## amorphous As23Sb31S46 (at.%)
ML-HSE06 results
remark: a learned potential made the glass
predicted gap without tail states: 2.0 eV

## amorphous Sn15As16S69 (at.%)
ML-HSE06 results
remark: a learned potential made the glass
predicted gap without tail states: 2.3 eV